* Nb2TaSi2 in P4/mbm, (310) surface: ML-r2SCAN vacuum work function 4.28 eV
* MgCu4Ge in F-43m, (110) surface: ML-r2SCAN vacuum work function 4.17 eV
* GdAlSi in I41md, (100) surface: ML-r2SCAN vacuum work function 3.96 eV
* orthorhombic InNi2As in Pbcm, No. 57, (010) slab: ML-r2SCAN vacuum work function 4.57 eV